Crystal, Symmetry, Case, Theory, Remark, Result
BaPd2Se3, P41212, Se on Ba's site, ML-r2SCAN+rVV10 with HSE06 band edges, further charges may be stable, (+/0) thermodynamic transition level above the valence band edge 0.22 eV
HgCsCl3, P4/mmm, -, ML-DD-RSH-CAM with spin-orbit coupling, -, predicted bandgap 2.72 eV
α-Al(110)/tetragonal Ag2BaGeS4(110) interface, -, -, ML-r2SCAN+rVV10 with HSE06 band edges, this method failed a lab check, n-type barrier height 0.73 eV
copper dialuminide on gallium phosphide (110), -, -, ML-r2SCAN, -, areal energy density of the interface 0.87 J m-2
Mn2O3F, C2, -, ML-r2SCAN+U, -, Drude plasma energy ħΩ_p 0.87 eV
Zn4Ba2As5PO17, Pma2, -, ML-HSE06, -, predicted bandgap 5.03 eV
non-crystalline Si23.3Zr6.3Ge3.7O66.7, -, -, ML-r2SCAN with HSE06's shift, a learned potential made the glass; this method failed a lab check, predicted Tauc band gap 6.04 eV
non-crystalline AsSbTeS (atomic ratio As:Sb:Te:S = 29:9:28:34), -, -, an ML model of a learned potential, -, density (d) 4.37 g/cm³
InMg2N, P1, -, ML-r2SCAN, -, formation energy from the elements -0.54 eV/atom
Ca3Sm2O6, P-1, -, ML-r2SCAN, -, formation energy from the elements -3.37 eV/atom
IrRu on amorphous HfSiO4 with 7 O/nm² between them, -, -, ML-r2SCAN, a learned potential made the glass; this method failed a lab check, "effective gate work function φm,eff 6.09 eV"
"orthorhombic AlInN2(110) [wurtzite (10-10)]/cubic silicon(110) stack, coincidence cell 3", -, -, ML-r2SCAN+rVV10 with HSE06 band edges, -, valence band offset (AlInN2 relative to Si) -1.73 eV
C13H9N2O3PuZr, P-1, -, ML-r2SCAN+rVV10, -, valence-band hole effective mass 26.0 m_e
Ca3V2O5, C2/m, -, ML-r2SCAN+U, -, predicted bandgap 2.41 eV
CrU3Sb5(10-12) surface, P6_3/mcm, -, an ML model of the study of adsorption in HSE06+D4 (starting from r2SCAN's structures), -, Cl adsorption energy (HSE06+D4) -2.13 eV
ML zirconium triselenide supported on Ti2CCl2, -, -, ML-r2SCAN+rVV10 with HSE06 band edges, this method failed a lab check, n-type barrier height 0.41 eV
Nb3Ga2 on cadmium sulfide (000-1), -, -, ML-r2SCAN, -, areal energy density of the interface 0.23 J m-2
Ni10Co3Mn3As6, P6_3/mmc, -, ML-r2SCAN, -, Drude plasma energy ħΩ_p 2.38 eV
Be2ZnSi3N6, C222, -, ML-r2SCAN, -, shear modulus 163 GPa
SmYO4, P2/c, for T = 300 K, ML-r2SCAN, -, phonon thermal conductivity of the isotopically pure crystal 8.8 W/(m K)
In2Bi3AsSe8S, R3m, -, ML-r2SCAN, -, static dielectric constant ε0 50.2
Re(0001) on Na2O(110) (antifluorite structure), -, -, ML-r2SCAN+rVV10 with HSE06 band edges, -, n-type barrier height 0.40 eV
"Ir3Hf/a-HfO2, with 7 O/nm² at the interface", -, -, ML-r2SCAN, a learned potential made the glass, work of separation with slabs frozen at the interface geometry 3.67 J m-2
amorphous Pb34Si53Te13, -, -, ML-r2SCAN+rVV10, a learned potential made the glass, formation energy relative to the pure elements 0.10 eV/atom
ML arsenene supported on tantalum diselenide, -, -, ML-r2SCAN+rVV10 with HSE06 band edges, this method failed a lab check, n-type barrier height 1.68 eV
K in Ag at 600 K, -, -, ML-r2SCAN, -, grain boundary segregation free energy -0.82 eV
tetragonal tin dioxide (101)/monoclinic gadolinium niobate (010) stack, -, -, ML-r2SCAN+rVV10 with HSE06 band edges, 4f levels left out, valence band offset (SnO2 relative to GdNbO4) 0.26 eV
junction between AlAs0.625Sb0.375 and In0.125Al0.875As on a (001) InP substrate, -, -, ML-HSE06 with spin–orbit coupling, this method failed a lab check, valence band offset (AlAs0.625Sb0.375 relative to In0.125Al0.875As) 0.29 eV
Al2BeSe4(100) surface, I-4, -, ML-r2SCAN, -, specific surface energy 0.59 J m-2
non-crystalline GeSe (atomic ratio Ge:Se = 33:67), -, -, an ML model of a learned potential, -, density (d) 3.93 g/cm³
non-crystalline AsSbSeS (atomic ratio As:Sb:Se:S = 48:15:11:26), -, -, ML-r2SCAN+D3, a learned potential made the glass, predicted electronic band gap ignoring tail states 1.51 eV
In2HfSc9, P4/mmm, -, ML-r2SCAN, -, formation energy from the elements -0.19 eV/atom